Properties predicted by machine learning for materials that may not exist:

With ML-r²SCAN, we obtain for amorphous Sn51Sr32Zn17 oxide (remark: a learned potential made the glass) a static dielectric constant of 13.7.